Estimates from a network trained on simulations for known or invented materials (not simulated directly):

crystal & theory & remark & predicted optical band gap (Tauc) [eV] \\
\hline
melt-quenched amorphous W$_{4}$Sb$_{45}$Te$_{51}$ (at.%) & ML-r2SCAN with HSE06's shift & a learned potential made the glass; this method failed a lab check & 0.6 \\